crystal & symmetry & method & estimated band gap [eV] \\
\hline
GaCuAgCl₅ & C2/c & ML-HSE06 & 2.92 \\